ML estimates (not simulated directly).

| formula | symmetry | theory | predicted band gap [eV] |
|---|---|---|---|
| tetragonal ZnSnSe3 | I-42d | ML-HSE06 | 1.63 |
| orthorhombic BaZn2O3 | Pmmn | ML-GW (G0W0 from r2SCAN) | 3.71 |
| monoclinic Tl2LaCeS4 | P2/m | ML-DD-r2SCANH | 2.55 |
| triclinic K2RaBr6 | P-1 | ML-HSE06 | 3.04 |